Crystal & Symmetry & Functional & Mean linear thermal expansion coefficient at room temperature from r2SCAN [10⁻⁶/K] \\
\hline
iron borate & R$\bar{3}$c & ML-r2SCAN, quasi-harmonic to first order & 6.4 \\
Re$_{3}$Hf$_{4}$Ge$_{7}$N$_{2}$ & P$\bar{3}$m1 & ML-r2SCAN, quasi-harmonic to first order & 8.2 \\